At the ML-HSE level, Ag2Al2Se3S in C2 shows an estimated band gap of 2.5 eV.